Estimates, from a fitted model

For each compound: ML-estimated fundamental gap [electronvolts]; ML-estimated Debye temperature θ_D [K]; ML-estimated melting point T_m [K]
Ag2Mn(SO4)2 = 4.08 286 890
rhombohedral AlCdBiTe0.3Se0.7 (R3m) = 0.56 181 990
Mg0.98Hg0.02Al2Se2S2 = 3.53 311 1400
tetragonal Ag3S2 (P-421m) = 1.14 178 960
Sr2.88Ba0.12Se3ClO8 = 4.48 292 1200
PbI4 = 1.64 96.7 520
Na2ZrS3O12 (C2/c) = 5.66 391 1000
Fe0.3In0.7P = 0.56 295 1200